K4HfTiSe2O4 (P1) by ML-r2SCAN → net magnetization 0.000 Bohr magnetons per atom
LaPtZn4 (Cmcm, No. 63) by ML-r2SCAN → ratio of absorption cross-section to particle volume for a small sphere suspended in water at wavelengths of 400 to 700 nm 21.3 μm²/μm³
AuGa (Immm, No. 71) by ML-r2SCAN → Re εr at 633 nm wavelength -15.5
SrTeSe (Immm, No. 71) by ML-r2SCAN+rVV10 → reflectance at the dip 18.6 %